# Surrogate-model predictions for real and hypothetical materials

- BaNpBi (space group P3m1, No. 156): ML-r2SCAN+rVV10 electron effective mass m_e* along the c direction 0.82 m0
- Al2AsP (space group I-42d, No. 122): ML-DFT-r2SCAN electron effective mass m_e* along the c direction 0.43 m0
- Ba3Ga3SbSi2O14 (space group P321, No. 150): ML-DFT-r2SCAN electron effective mass m_e* along the c direction 0.44 m0
- Ba3Lu3NbSi2O14 (space group P321, No. 150): ML-DFT-r2SCAN electron effective mass m_e* along the c direction 2.04 m0
- SrTiSi2O7 (space group Cmcm, No. 63): ML-DFT-r2SCAN electron effective mass m_e* along the c direction 7.0 m0
- SrNd2TiO6 (space group R3, No. 146): ML-DFT-r2SCAN electron effective mass m_e* along the c direction 8.7 m0
- Cs4Au2BiSc (space group Amm2, No. 38): ML-r2SCAN+rVV10 electron effective mass m_e* along the c direction 0.64 m0
- La3GaO6 (space group R-3, No. 148): ML-DFT-r2SCAN electron effective mass m_e* along the c direction 1.60 m0
- CdGeI4 (space group C2/m): ML-r2SCAN+rVV10 electron effective mass m_e* along the c direction 0.64 m0
- Cs3GaS2 (space group R-3c, No. 167): ML-r2SCAN+rVV10 electron effective mass m_e* along the c direction 0.73 m0
- Ra2Ni8SnPtO19 (space group P1, No. 1): ML-r2SCAN+U electron effective mass m_e* along the c direction 4.8 m0
- InSiO3 (space group C2/c): ML-DFT-r2SCAN electron effective mass m_e* along the c direction 0.90 m0